Calculated results with some random noise added

When Ag migration by the vacancy mechanism in Co (space group P63/mmc) (hcp, on Co's site, paired with a vacancy of Co) is calculated with approximate r2SCAN meta-GGA, the Em in the (0 0 1) plane is 0.55 eV.